Calculated results with some random noise added

monoclinic ZrO2, Ca_Zr substitutional defect in the first coordination shell of the O monovacancy; approximate HSE06 (remark: the host may rearrange around Ca_Zr–v_O(+2); a lower state of Ca_Zr–v_O(+2) may be missing; the host may rearrange around Ca_Zr(0)); binding energy (positive if they attract) (Ca_Zr(0) + v_O(+2) → Ca_Zr–v_O(+2)) 0.72 eV